Surrogate-model predictions

At the ML-r2SCAN level, W_i, q = +3 in HfO2 (polar orthorhombic) shows a migration barrier of 2.97 eV.

According to ML-estimated HSE06, a vacant O site in the first coordination shell of substitutional Be on the Al site in sapphire (Al2O3) has a binding energy for E_F pinned at the valence band's top of 0.06 eV.

According to estimated HSE06, a complex of K substituting for Zn and an extra, interstitial N atom in wurtzite ZnO has a binding energy (positive if they attract) (K_Zn(-1) + N_i(+1) → K_Zn–N_i(0)) of 1.02 eV.

According to ML-estimated r2SCAN, Si_int, q = 0 in crystalline InGaZnO4, with Ga and Zn ordered in rows has an energy barrier for diffusion (excluding formation) of 0.84 eV.

At the estimated HSE06 level, one Sn atom in place of a host C atom directly beside La occupying one C site in 3C-SiC shows a complex binding energy for total charge +3 of 0.85 eV.

According to ML-predicted HSE06, Ge at a site normally held by Zn next to the Si_Zn substitutional defect in zinc-blende ZnTe has a binding energy (Fermi level at the conduction band's bottom) of 0.24 eV.

At the ML-predicted HSE06 level, the nearest-neighbour configuration of one Re atom in place of a host Ga atom and the Y_Ga substitutional defect in beta-Ga2O3 (space group C2/m) (remark: shallow levels aren't counted) shows a E(+2/+1) − E_VBM of 2.48 eV.

According to ML-HSE06, one Sn atom in place of a host Sr atom immediately neighbouring La at a site normally held by Sr in tetragonal SrTiO3 has a binding energy when E_F lies at the host's own trapped hole's level of -0.1 eV.

At the estimated HSE06 level, the Al_Si-N_O pair in α-quartz SiO2 shows a binding energy associated with Al_Si(0) + N_O(0) → Al_Si–N_O(0) of 1.55 eV.

According to ML-estimated HSE06, a nearest-neighbor pair of an Y atom occupying a Zr site and substitutional Mn on the Zr sublattice in HfZrO4 (space group Pc) (an ordered alloy) has a pair binding energy for a Fermi level at the host's own trapped hole's level of 0.01 eV.

According to surrogate DFT-HSE06, Bi on a lattice site neighboring vanadium on a lattice site in diamond cubic silicon (remark: shallow levels aren't counted) has an E(1+/0) - E<sub>VBM</sub> of 0.41 eV.

At the surrogate r2SCAN level, the +4 state of C atom at an interstitial site in CdTe (space group F-43m) (zinc-blende) shows a migration barrier of 1.21 eV.

At the surrogate HSE06 level, the As_Ge-Ga_Ge pair in hexagonal GeO2 shows a binding energy of the complex formed via As_Ge(-1) + Ga_Ge(-1) → As_Ge–Ga_Ge(-2) of -0.38 eV.

According to surrogate HSE06, Ag on Ge's site next to As on Si's site in SiGe, ordered as zinc blende (the real alloy is random) (remark: shallow levels aren't counted) has a +1/0 charge-state transition energy above the VBM of 0.06 eV.

At the ML-predicted HSE06 level, a Cd_Cu substitution paired with a vacant Cu site in Cu2O (space group Pn-3m) shows a binding energy with the Fermi level at the conduction band's bottom of 0.67 eV.

According to estimated HSE06, one Zn atom in place of a host Al atom next to the Sr-on-Al substitution in w-AlN (remark: shallow levels aren't counted) has an energy of the +1/0 transition above the valence band top of 0.63 eV.